- C21H14F2O2 [P-1]: ML-r2SCAN+rVV10 formation energy per atom -0.17 eV/atom
- Sr3PbO [P63/mmc]: ML-HSE06 formation energy per atom -1.52 eV/atom
- Ir3V2O10 [P4_2/mnm]: ML-r²SCAN formation energy per atom -1.61 eV/atom
- aluminate sodalite Sr4Al6O12S: ML-r²SCAN formation energy per atom -3.27 eV/atom